Formula, Space group, Functional, Maximum phonon gap width Δω_max [cm-1]
YIn2Si2, P-3m1, ML-r2SCAN, 50
Mn3Ga2Si4, Cmcm, ML-r2SCAN, 0
NdNb3O9, C2/m, ML-r2SCAN, 24
Mg2SnO4, Cmmm, ML-r2SCAN, 0
K3CuO, Pm-3m, ML-r²SCAN+rVV10, 99
Ba2Sn2GeIr2Au, Immm, ML-r2SCAN, 17
CeFe4P12, Im-3, ML-r2SCAN, 6
LaPtCo, Pnma, ML-r2SCAN, 2
TlMn7O12, Im-3, ML-r2SCAN, 7
BiAlCr2S6, P21/m, ML-r2SCAN, 9
ordered Sr2.25Ca0.75WO6, P1, ML-r2SCAN, 68
KAl(TiO3)(OH)2, Cmcm, ML-r2SCAN, 2481
Rb2CuSnTe4, R3m, ML-r²SCAN+rVV10, 19
Ba2CdS3, Pnma, ML-r²SCAN+rVV10, 12
AlCrO3, R-3, ML-r²SCAN+U, 8
Ba2SbN3, Cmc21, ML-r2SCAN, 81